Sr3Pd2In9 (space group Immm) by ML-r2SCAN → plasma energy ħω_p 3.59 eV
diiron silicide (space group P-62m) by ML-r2SCAN → plasma energy ħω_p 3.37 eV